ordered Cd0.8Zn0.2Se(100) (space group No. 82) by ML-r2SCAN+rVV10 -> estimated energy gap at the surface 1.1 eV